Surrogate-model predictions for real and hypothetical materials

Formula; Space group; System; Functional; Diffusion barrier [eV]
V4Sn4Cl3O12F; Pm, monoclinic; interstitial fluorine (F_i) diffusion, ion charge: -1, path: the easiest; ML-HSE06 on a learned potential's paths; 0.5
BaGe2O2Cl2; Pbcn, orthorhombic; vacancy-mediated barium self-diffusion, ion charge: 2, path: the easiest; ML-r2SCAN on a learned potential's paths; 1.0
Ti3C4; Immm, orthorhombic; vacancy-mediated carbon self-diffusion, path: the easiest; ML-r2SCAN on a learned potential's paths; 1.7
Na2PtI4; P4/mmm, tetragonal; vacancy-mediated iodine self-diffusion, ion charge: -1, path: the easiest; ML-r2SCAN+rVV10 on a learned potential's paths; 0.6
La4SnBiN; Cmcm, orthorhombic; vacancy-mediated nitrogen self-diffusion, path: the easiest; ML-r2SCAN on a learned potential's paths; 1.9
NaLu2AgO4; R-3m; Ag migration by the vacancy mechanism, charge: 1, path: the easiest; ML-r2SCAN on a learned potential's paths; 0.8
Ca2MgSbO6; Pmma, orthorhombic; vacancy-mediated calcium self-diffusion, ion charge: 2, path: the easiest; ML-r2SCAN+U on a learned potential's paths; 1.5
Ba2HgTe3; Pnma, orthorhombic; vacancy-mediated mercury self-diffusion, ion charge: 1, path: the easiest; ML-r2SCAN on a learned potential's paths; 1.2
Mg3N; Pm-3m, cubic; interstitial magnesium (Mg_i) diffusion, ion charge: 1, path: the easiest; ML-HSE06 on a learned potential's paths; 0.3
Y3Sc2N5; Cm, monoclinic; vacancy-mediated yttrium self-diffusion, ion charge: 3, path: the easiest; ML-r2SCAN on a learned potential's paths; 2.5
BeGeAs2; Pca21; As migration by the interstitial mechanism, path: the easiest; ML-HSE06 on a learned potential's paths; 0.5
Li2Pu7Th21GeN44; Cc, monoclinic; vacancy-mediated thorium self-diffusion, ion charge: 1, path: the easiest; ML-HSE06 on a learned potential's paths; 2.6
Ta3NbSb3PO4; Cmcm; O migration by the vacancy mechanism, path: the easiest; ML-r2SCAN on a learned potential's paths; 1.8
TlHg5Cl11; C2/m; Tl migration by the interstitial mechanism, charge: 1, path: the easiest; ML-HSE06 on a learned potential's paths; 0.8
Ti2O3(SO4); Cccm; O migration by the vacancy mechanism, charge: 2, path: the easiest; ML-r2SCAN on a learned potential's paths; 0.8
Y6Lu9Si15P10; Cmc21, orthorhombic; vacancy-mediated silicon self-diffusion, path: the easiest; ML-r2SCAN on a learned potential's paths; 1.0
HfZn2Si2Te3S8; Pmn21, orthorhombic; interstitial hafnium (Hf_i) diffusion, ion charge: 1, path: the easiest; ML-r2SCAN on a learned potential's paths; 1.4
ZnBe3O4; Pmmm; Zn migration by the vacancy mechanism, charge: 2, path: the easiest; ML-r2SCAN on a learned potential's paths; 0.8
Sr2Mn2OSe2F2; I4/mmm; F migration by the interstitial mechanism, charge: -1, path: the easiest; ML-HSE06 on a learned potential's paths; 0.2
Ba2GeO4; Pnma, orthorhombic; vacancy-mediated barium self-diffusion, ion charge: 2, path: the easiest; ML-HSE06 on a learned potential's paths; 1.3
HfO2; P212121, orthorhombic; interstitial oxygen (O_i) diffusion, path: the easiest; ML-HSE06 on a learned potential's paths; 0.9
Mo2GeIr3; C2221, orthorhombic; interstitial iridium (Ir_i) diffusion, path: the easiest; ML-r2SCAN on a learned potential's paths; 0.9
K2In6Te2As5P5; C2/c; K migration by the vacancy mechanism, charge: 2, path: the easiest; ML-r2SCAN+rVV10 on a learned potential's paths; 1.0
Cu3PS4; P-3m1, trigonal; vacancy-mediated copper self-diffusion, ion charge: 1, path: the easiest; ML-r2SCAN on a learned potential's paths; 0.6